{"formula": "Tb contact to ZnO(0001)", "xc": "ML-DFT-r2SCAN", "interface energy E_int [J/m²]": -7.10}
{"formula": "Tc impurity in Ta at T = 900 K", "xc": "ML-DFT-r2SCAN", "free energy change per solute atom on segregation from the bulk to grain boundaries [eV]": -0.18}
{"formula": "bcc vanadium metal", "case": "dilute Ca dopant", "xc": "ML-DFT-r2SCAN", "solution energy referenced to the solute's elemental chemical potential [eV]": 3.44}
{"formula": "bcc W(100)/β-TeO3(01-12) contact", "xc": "ML-r²SCAN+rVV10 with HSE06 band edges", "remark": "this method failed a lab check", "electron injection barrier [eV]": -0.18}